Calculated results with some random noise added

4H-SiC, P-Al pair (P$_{\mathrm{Si}}$–Al$_{\mathrm{Si}}$)
functional: approximate hybrid DFT (HSE06)
pair binding energy (Al$_{\mathrm{Si}}$[-1] + P$_{\mathrm{Si}}$[+1] → (Al$_{\mathrm{Si}}$–P$_{\mathrm{Si}}$)[0], positive = bound): 0.17 eV

monoclinic HfO$_2$, Mg replacing Hf (Mg$_{\mathrm{Hf}}$)
functional: approximate hybrid DFT (HSE06)
(0/-2) level relative to the valence band maximum: 1.19 eV